ML-r2SCAN gives Mg2In4Cu4Pt5 in No. 129 an estimated band gap in the presence of spin-orbit coupling of 0.00 eV.

ML-r2SCAN+rVV10 predicts that BaYAuSSe2 in No. 63 has an estimated band gap in the presence of spin-orbit coupling of 1.58 eV.

ML-GW (G₀W₀@r2SCAN) predicts that Sr3SbN in No. 221 has an estimated band gap in the presence of spin-orbit coupling of 1.21 eV.

ML-r2SCAN predicts that CaTaGe2 in No. 55 has an estimated band gap in the presence of spin-orbit coupling of 0.00 eV.